Q: What does ML-DFT-r2SCAN give for LaErTiZn4Ag [I4/mmm]?
A: The imaginary part of the dielectric constant due to interband transitions at 0.5 eV is 56.

Task: estimate the ML-r²SCAN with spin–orbit coupling result for barium dihydride [P63/mmc].
Answer: spin-splitting parameter α of the conduction band 0.0000 eV Å

Q: What does ML-r²SCAN+rVV10 give for Rb10Cd2SnSb6 [Ibam] (at 300 K)?
A: The median mean free path of heat-carrying phonons is 14.1 nm.

Task: estimate the ML-DFT-r2SCAN result for PrMo2Al10 [P63/mmc] (remark: 4f moments left out).
Answer: largest spin magnetic moment in an atom-centered sphere 0.37 μB